osmium cobalt silicide (OsCo2Si3) [Pbcm] by ML-r2SCAN -> bulk modulus K 237 GPa
Ir (111)/BaO-terminated BaSnO3 (001) by ML-r2SCAN+rVV10 with HSE06 band edges -> electron injection barrier 0.33 eV